Rough figures, taken from calculations and perturbed at random.

For In in place of Ge or Si at the interface of Ge on Si(001) (0.84×10¹⁴ per cm²), the approximate r2SCAN E(impurity at interface) − E(impurity in bulk Ge) is about 0.15 eV.
Next is the S-on-As substitutional defect at the interface of In0.5Al0.5As on (001)-oriented In0.5Ga0.5As (0.72×10¹⁴ cm⁻²), where approximate r2SCAN puts the interfacial segregation energy relative to bulk In0.5Al0.5As at about -0.13 eV.
Within approximate r2SCAN, the interfacial segregation energy relative to bulk Si0.75Ge0.25 for Br (interstitial) at the boundary between the Si0.75Ge0.25 layer and the underlying Si(110) (0.6×10¹⁴ cm⁻²) (remark: another sort of site lies lower; the alloy is an ordered stand-in) comes to about 0.05 eV.
For a system consisting of In incorporated on Ge or Si sites at the boundary between the Si0.5Ge0.5 layer and the underlying Si(110) (1.19×10¹⁴ cm⁻²) (remark: the alloy is an ordered stand-in), the approximate r2SCAN E(impurity at interface) − E(impurity in bulk Si) is about -0.1 eV.
For In0.5Al0.5As on In0.5Ga0.5As(001) with Cl incorporated interstitially at the interface (1.44×10¹⁴ cm⁻²), approximate r2SCAN gives the interfacial segregation energy relative to bulk In0.5Al0.5As as 0.03 eV.
Going by approximate r2SCAN, the E(impurity at interface) − E(impurity in bulk Si) for P incorporated on Ge or Si sites at the boundary between the Si0.5Ge0.5 layer and the underlying Si(110) (1.19×10¹⁴ cm⁻²) (remark: the alloy is an ordered stand-in) should be about 0.02 eV.
The interfacial segregation energy relative to bulk InP that approximate r2SCAN assigns to In0.5Ga0.5As on InP(001) with F incorporated interstitially at the interface (1.43×10¹⁴ cm⁻²) is about -0.21 eV.
What does approximate HSE06 give for the interfacial segregation energy relative to bulk In0.25Ga0.75As of scandium substituted for gallium or indium at the interface between In0.25Ga0.75As and the GaAs(001) substrate (1.56×10¹⁴ cm⁻²)? 0.0 eV.
For reference, the approximate r2SCAN E(impurity at interface) − E(impurity in bulk Si) for S in place of Ge or Si at the interface of Si on Si0.75Ge0.25(001) (1.66×10¹⁴ per cm²) (remark: the alloy is an ordered stand-in) is about -0.02 eV.
The approximate r2SCAN value of the interfacial segregation energy relative to bulk Si0.75Ge0.25 for N in place of Ge or Si at the interface of Si on Si0.75Ge0.25(001) (1.66×10¹⁴ per cm²) (remark: another sort of site lies lower; the alloy is an ordered stand-in; a nearly equal site gives another shift) is -0.02 eV.
